C15 PrPt2(100)/rhombohedral Ba2NF(0001); ML-r2SCAN+rVV10 with HSE06 band edges (remark: this method failed a lab check; 4f levels left out); n-type SBH: 0.8 eV
oP10-CrB4(001)/tetragonal Ga2AsP(100) [zincblende (110)]; ML-r2SCAN+rVV10 with HSE06 band edges (remark: this method failed a lab check); n-type SBH: 0.9 eV
Fm-3m YSe(100) on Fm-3m MgO(100); ML-r2SCAN+rVV10 with HSE06 band edges (remark: this method failed a lab check); n-type SBH: 2.5 eV
hexagonal PdTe(10-11)/tetragonal SrAu2O4(112); ML-r2SCAN+rVV10 with HSE06 band edges (remark: this method failed a lab check); n-type SBH: 1.5 eV